Estimated by a model fitted to DFT

surrogate r²SCAN+rVV10 run on Ti₂N(111) (P4₂/mnm) on YSi(010) (Cmcm) finished: work of separation W_sep = 2.13 J m-2
surrogate r²SCAN+rVV10 run on Pm-3m LaCd(110) on P-6m2 InSe(0001) (remark: this method failed a lab check: work of separation) finished: work of separation W_sep = 1.14 J m-2
surrogate r²SCAN+rVV10 run on TiB(101) (Pnma) on Mo₂GaC(0001) (P6₃/mmc) finished: work of separation W_sep = 5.1 J m-2
surrogate r²SCAN+rVV10 run on BaAg₅(101̄0) (P6/mmm) on Os(101̄0) (P6₃/mmc) finished: work of separation W_sep = 2.59 J m-2